Q: What does ML-DFT-r2SCAN give for Sm3Ni6Ga2 in Im-3m?
A: The permittivity at 633 nm (ε2) is 26.7.

Task: estimate the ML-DFT-r2SCAN result for PdCu2Zn4 in I4/mmm, no. 139.
Answer: permittivity at 633 nm (ε2) 9.0

Task: estimate the ML-DFT-r2SCAN result for Au3Hf in Immm, no. 71.
Answer: permittivity at 633 nm (ε2) 16.5

Task: estimate the ML-DFT-r2SCAN result for Sc2Rh4Ga3 in P-4m2, no. 115.
Answer: permittivity at 633 nm (ε2) 19.6